# Surrogate-model predictions

We ran ML-HSE06 + spin-orbit coupling on the Al0.5Ga0.5As0.0625P0.9375/Al0.75Ga0.25As0.875P0.125 interface (substrate: GaAs(110)) (remark: this method failed a lab check) and found that its conduction band offset of Al0.75Ga0.25As0.875P0.125 with respect to Al0.5Ga0.5As0.0625P0.9375 is 0.14 eV.
We ran ML-r2SCAN on Co6GaIr (space group P4/mmm, #123) and found that its estimated bandgap is 0.00 eV.
When AgC3Mg2Zr7 (space group Cmmm, #65) is calculated with ML-r2SCAN, the compression modulus is 109 GPa.
When La2Na3Te6U (space group C2/m, #12) is calculated with ML-r²SCAN+rVV10, the formation energy per atom is -1.50 eV atom⁻¹.